Surrogate-model predictions

surrogate HSE06 gives Al on Zn's site next to Be on Zn's site in wurtzite ZnO (P63mc) a complex binding energy for Al_{Zn}^+ + Be_{Zn}^0 ⇌ (Al_{Zn}–Be_{Zn})^+ (energy cost of separating the pair) of -0.02 eV.

ML-estimated HSE06 gives a Te–H defect pair (Te_{Ge}–H_{i}) in diamond-cubic germanium a complex binding energy for neutral defects (energy cost of separating the pair) of 1.82 eV.

surrogate HSE06 gives Al on Si's site next to Cd on Si's site in alpha-quartz SiO2 (P3221) a complex binding energy for Fermi energy at the conduction band edge (energy cost of separating the pair) of -2.02 eV.

ML-predicted HSE06 predicts that Mg on Ga's site next to Re on Ga's site in wurtzite GaN (P63mc) has a complex binding energy for Mg_{Ga}^- + Re_{Ga}^3+ ⇌ (Mg_{Ga}–Re_{Ga})^2+ (energy cost of separating the pair) of 1.35 eV.

ML-HSE06 gives Ti on B's site next to Y on B's site in BN (F-43m) a complex binding energy for Ti_{B}^0 + Y_{B}^0 ⇌ (Ti_{B}–Y_{B})^0 (energy cost of separating the pair) of 0.48 eV.

estimated HSE06 predicts that an Al–H defect pair (Al_{Hf}–H_{i}) in hafnium orthosilicate (HfSiO4) (#141) has a complex binding energy for Fermi energy at mid-gap (energy cost of separating the pair) of 1.03 eV.

ML-predicted HSE06 predicts that a B–Ga defect pair (BSi–GaSi) in silicon-I has a complex binding energy for B_{Si}^- + Ga_{Si}^- + 2 h⁺ ⇌ (B_{Si}–Ga_{Si})^0 (energy cost of separating the pair) of 0.2 eV.

surrogate HSE06 predicts that a vacancy of Al next to interstitial Cr in wurtzite AlN (P63mc) has a complex binding energy for Vac_{Al}^- + Cr_{i}^+ ⇌ (Vac_{Al}–Cr_{i})^0 (energy cost of separating the pair) of 5.04 eV.